Surrogate-model predictions

| compound | functional | remark | result |
|---|---|---|---|
| Sr(111) coating on Fe2P-structured Pd2Si(11−21) | ML-r²SCAN+rVV10 | this method has passed no lab check, and failed one on pairs that react | ideal work of separation (W_sep) 2.1 J/m2 |
| grossite CaAl4O7(100)/tetragonal BiOI(001) | ML-r²SCAN+rVV10 | - | separation work 0.3 J/m2 |
| pyrite CoS2(100)/SiO2(001) (P41212) | ML-r²SCAN+rVV10 | this method failed a lab check: work of separation | separation work 0.8 J/m2 |
| R-3m Bi4Te3(10-14) on R-3m TlBiTe2(0001) | ML-r²SCAN+rVV10 | - | separation work 0.4 J/m2 |
| cubic La(100)/cubic FeRh(100) | ML-r²SCAN+rVV10 | - | separation work 3.2 J/m2 |
| hexagonal AuSn(0001)/tetragonal Ti2N(110) | ML-r²SCAN+rVV10 | - | separation work 3.7 J/m2 |
| cubic GaSb(100)/rhombohedral NaRhO2(10-14) | ML-r²SCAN+rVV10 | - | separation work 1.3 J/m2 |
| bcc Mo(111)/hexagonal ZnS(0001)A | ML-r²SCAN+rVV10 | this method failed a lab check: work of separation | separation work 2.2 J/m2 |